Estimates, from a fitted model

# ML-estimated lattice constant [ångströms]
P4bm Nd3Si6N11 9.24
As2 Cu2 Li1 (I4/mmm) 3.970
Fm-3m Pt0.97Au0.03 5.026
Dy1 Ga1 O6 Te1 (P-31c) 5.133
P4/nmm Ba0.17La0.83Zn0.6Sb2 7.59
Fd-3m Fe2.56Al0.26Se0.12O3.88 8.64
R-3 Na2ReF6 6.085
As5 Eu2 La4 (P-3m1) 5.566
Ba2 O6 Sb1 Tm1 (Fm-3m) 8.71
P4/mbm Tb1.4Ce0.6Ni1.78Bi 8.00
C1 Nb2 Se1 (P63/mmc) 3.285
Al1 In1 O7 Zn4 (P63/mmc) 3.224
F1 Gd1 Se1 (P4/nmm) 4.021
R-3m NdCdPO 4.057
P6/mmm Ce16.3Ta0.24Nb0.36Co68.9Cu14.2 5.180
P-6m2 Mo0.7W0.3C1.007 2.920
Ir2 O17 Rb2 Sr6 V2 (P63/mmc) 6.79
Al8 Co4 Y1 (I4/mmm) 8.97
Ca3 Ga2 Ge3 Se12 (Ia-3d) 9.57
I1 Li6 O5 P1 (F-43m) 8.40
La1 Pd1 Sn1 (P63/mmc) 6.126
P213 Li3MgSi 8.31
Au12 Bi7 Fe8 Tb21 (Fm-3m) 9.11
Ge1 Se3 Si1 (R-3) 7.37